Surrogate-model predictions

{"compound": "YPt2 (110) on top of ZrIr3 (100)", "method": "surrogate r2SCAN+rVV10", "work of separation [J/m²]": 3.81}
{"compound": "La2O2Te (101) on top of Mg2NF (101)", "method": "surrogate r2SCAN+rVV10", "work of separation [J/m²]": 0.92}
{"compound": "Cmc21 Cs2Se3(010) on P4/nmm BaZrN2(001)", "method": "surrogate r2SCAN+rVV10", "work of separation [J/m²]": 0.5}
{"compound": "R-3m Sb(0001) on Im-3m K(110)", "method": "surrogate r2SCAN+rVV10", "work of separation [J/m²]": 0.68}
{"compound": "Pnma SrRuO3(100) on Fm-3m PtIn2(110)", "method": "surrogate r2SCAN+rVV10", "work of separation [J/m²]": 1.53}
{"compound": "Pm-3m YbHg(110) on Pnma ScAlO3(001)", "method": "surrogate r2SCAN+rVV10", "remark": "this method failed a lab check: work of separation", "work of separation [J/m²]": 1.68}
{"compound": "Ca (100) on top of Er (10-10)", "method": "surrogate r2SCAN+rVV10", "work of separation [J/m²]": 1.4}
{"compound": "Mn5Ge3 (10-10) on top of Ti (0001)", "method": "surrogate r2SCAN+rVV10", "work of separation [J/m²]": 3.87}